Crystal  Symmetry  System  Theory  Remark  Result
tetragonal PdHg(110) deposited on cubic AgCl(110)  -  -  ML-r2SCAN+rVV10 with HSE06 band edges  this method failed a lab check  Schottky barrier Φn 1.1 eV
Li2CdSnTe4  Pmn2_1  -  ML-HSE06+D3  -  predicted band gap 1.7 eV
K2Ba2GaHF12  R3  -  ML-r²SCAN  -  formation enthalpy -3.1 eV atom⁻¹
a-Si0.59Ti0.41O1.15N0.567  -  -  an ML model of a learned potential  -  density (d) 3.2 g cm⁻³
kesterite Cu2BeSnSe4  -  Al_Be  ML-HSE  further charges may be stable  (0/+) level relative to the valence band maximum 1.2 eV
Sr3Au8Sn3  Pnnm  (231)-oriented surface  ML-r²SCAN  -  workfunction 3.8 eV
Mn3NiGe3  Pnma  neutral V_Ni, Ni-rich conditions  ML-r²SCAN  -  ΔEf 1.2 eV
CoGa on SiGe(001)  -  -  ML-r²SCAN  -  energy per unit interface area 0.6 J m-2
NaLiZnP2O7  C2221  -  ML-HSE  -  optical dielectric constant 2.4
Na4Y3InO8  R-3m  Na_i migration, ion charge: 2, path: the easiest  ML-r2SCAN on a learned potential's paths  -  migration energy 0.5 eV
BaPd2Si2  P4/mmm  (001) surface  ML-r²SCAN  -  workfunction 1.3 eV
AgTh2Nb3O12  C2/c  (310) surface, from the bulk band edges  ML-HSE  -  ionization potential (IP) 7.4 eV
amorphous Ge26Ga19Se55  -  -  ML-r2SCAN+rVV10  a learned potential made the glass  mass per unit volume 4.8 g cm⁻³
amorphous 44.9Al2O3–29MgO–20.3ZrO2–5.8HfO2 (mol%)  -  -  ML-r2SCAN+rVV10  a learned potential made the glass  mass per unit volume 3.9 g cm⁻³
Sm3AsS3  R3c  -  ML-HSE  4f levels left out  predicted band gap 1.4 eV
Sr4Bi2Se  I-42d  -  ML-r²SCAN  -  electronic dielectric permittivity εel (r2SCAN meta-GGA) 9
BaAl2ON2  Pca2_1  -  ML-r2SCAN+rVV10  -  predicted band gap 2.8 eV
ordered Ca4BeGe0.5Si2.5B2O14  P2  -  ML-r²SCAN  -  formation enthalpy -3.1 eV atom⁻¹
a-Ga0.8Al0.2O1.09N0.27–GaN interface  -  -  ML-r2SCAN with hybrid band edges  a learned potential made the glass; this method failed a lab check  conduction band offset (Ga0.8Al0.2O1.09N0.27 minus GaN) 0.5 eV
L21 Fe2TiSi  -  substitutional vanadium impurity at the silicon site, Δμ at the growth limit of lowest defect ΔHf  ML-r2SCAN with HSE06 band edges  further charges may be stable  formation energy for EF in the middle of the band gap 1.2 eV
amorphous Sb26Sn74 alloy  -  -  ML-r²SCAN  a learned potential made the glass  static dielectric constant 28
a-Sb9Te67Si24  -  -  ML-r2SCAN with HSE06's shift  a learned potential made the glass; this method failed a lab check  predicted Tauc band gap 0.9 eV
Hf(CN2)2  P2_1/c  Ti_Hf  ML-HSE  further charges may be stable  (0/+) level relative to the valence band maximum 0.0 eV
Ca6SnO8  P4/mmm  -  ML-r²SCAN  -  electronic dielectric permittivity εel (r2SCAN meta-GGA) 3.4